{"formula": "BaRaBr4 (barium radium bromide)", "sg": "I-42m", "case": "T = 300 K", "xc": "ML-r2SCAN meta-GGA", "median mean free path of heat carriers [nm]": 10}
{"formula": "AlBa4Ga3S9Te3", "sg": "Pna21", "case": "T = 300 K", "xc": "ML-r2SCAN meta-GGA", "median mean free path of heat carriers [nm]": 24}
{"formula": "CaCd3O4 (calcium cadmium oxide)", "sg": "Cm", "case": "T = 300 K", "xc": "ML-r2SCAN meta-GGA", "median mean free path of heat carriers [nm]": 32}
{"formula": "AgLaSSe", "sg": "Cmm2", "case": "T = 300 K", "xc": "ML-r2SCAN meta-GGA", "median mean free path of heat carriers [nm]": 19}
{"formula": "Tl4Sb2W2S11", "sg": "Pnma", "case": "at 300 K", "xc": "ML-r2SCAN+rVV10", "median mean free path of heat carriers [nm]": 10}
{"formula": "AgZnInS3 (silver zinc indium sulfide)", "sg": "Cm", "case": "T = 300 K", "xc": "ML-r2SCAN+rVV10", "median mean free path of heat carriers [nm]": 28}
{"formula": "ZnAlInO4 (zinc aluminum indium oxide)", "sg": "Imma", "case": "T = 300 K", "xc": "ML-r2SCAN+U", "median mean free path of heat carriers [nm]": 119}
{"formula": "iridium diphosphide", "sg": "P21/c", "case": "T = 300 K", "xc": "ML-r2SCAN meta-GGA", "median mean free path of heat carriers [nm]": 233}